# Values estimated by a neural network for real and hypothetical materials

We ran ML-r²SCAN on Hf$_{2}$Zr$_{6}$Ni$_{36}$Sb$_{3}$Cl (No. 123) and found that its plasmonic quality −ε1/ε2 at 633 nm is 0.08.

When Ba$_{2}$YMg$_{2}$Pd$_{12}$Pt$_{4}$ (No. 119) is calculated with ML-r²SCAN, the plasmonic quality −ε1/ε2 at 633 nm is 0.13.

When ZrNbMoPt (No. 63) is calculated with ML-r²SCAN, the plasmonic quality −ε1/ε2 at 633 nm is 0.04.

We ran ML-r²SCAN on SrAg6Au6 (Immm) and found that its plasmonic quality −ε1/ε2 at 633 nm is 2.12.

When Y$_{4}$NTe$_{2}$S (No. 10) is calculated with ML-r²SCAN, the plasmonic quality −ε1/ε2 at 633 nm is 0.00.

We ran ML-r²SCAN on As$_{2}$ZrAl (No. 225) and found that its plasmonic quality −ε1/ε2 at 633 nm is 0.06.

We ran ML-r²SCAN on Sc$_{7}$Nb$_{5}$Cu$_{5}$Au (No. 71) and found that its plasmonic quality −ε1/ε2 at 633 nm is 0.22.

We ran ML-r²SCAN on Hf$_{4}$Ta$_{5}$W$_{10}$ (No. 160) and found that its plasmonic quality −ε1/ε2 at 633 nm is 0.00.

When Mg$_{19}$Al$_{11}$Ni$_{3}$Ag$_{3}$Pb (No. 221) is calculated with ML-r²SCAN, the plasmonic quality −ε1/ε2 at 633 nm is 0.74.

We ran ML-r²SCAN on Sr$_{2}$I$_{4}$Zn$_{3}$In (No. 115) and found that its plasmonic quality −ε1/ε2 at 633 nm is 0.03.

When Ba2RhPd3Ge4 (P-4m2) is calculated with ML-r²SCAN, the plasmonic quality −ε1/ε2 at 633 nm is 0.65.

We ran ML-r²SCAN on Sc$_{3}$CoRu$_{2}$ (No. 123) and found that its plasmonic quality −ε1/ε2 at 633 nm is 0.01.

When CaNi$_{8}$Ga$_{4}$ (No. 194) is calculated with ML-r²SCAN, the plasmonic quality −ε1/ε2 at 633 nm is 0.51.

When Sr$_{3}$Ir$_{7}$Ag$_{2}$ (No. 2) is calculated with ML-r²SCAN, the plasmonic quality −ε1/ε2 at 633 nm is 0.26.

We ran ML-r²SCAN on Pd$_{8}$NiO$_{2}$ (No. 12) and found that its plasmonic quality −ε1/ε2 at 633 nm is 0.29.

When ordered Zn$_{0.25}$Mg$_{0.75}$Al (No. 53) is calculated with ML-r²SCAN, the plasmonic quality −ε1/ε2 at 633 nm is 1.19.

We ran ML-r²SCAN on Ti$_{4}$Ni$_{3}$Pd (No. 47) and found that its plasmonic quality −ε1/ε2 at 633 nm is 0.05.

When ScHfCo (No. 12) is calculated with ML-r²SCAN, the plasmonic quality −ε1/ε2 at 633 nm is 0.02.

When LaZrMg$_{2}$ (No. 225) is calculated with ML-r²SCAN, the plasmonic quality −ε1/ε2 at 633 nm is 0.23.

We ran ML-r²SCAN on Pd$_{2}$AuCo (No. 4) and found that its plasmonic quality −ε1/ε2 at 633 nm is 0.45.

We ran ML-r²SCAN on La$_{5}$Ru$_{2}$Ge$_{2}$ (No. 64) and found that its plasmonic quality −ε1/ε2 at 633 nm is 0.03.

We ran ML-r²SCAN on MgZrGa (No. 139) and found that its plasmonic quality −ε1/ε2 at 633 nm is 0.04.

We ran ML-r²SCAN on La3Ag2In (P4/mmm) and found that its plasmonic quality −ε1/ε2 at 633 nm is 0.25.

We ran ML-r²SCAN on ScPd$_{2}$Ge$_{2}$ (No. 139) and found that its plasmonic quality −ε1/ε2 at 633 nm is 0.24.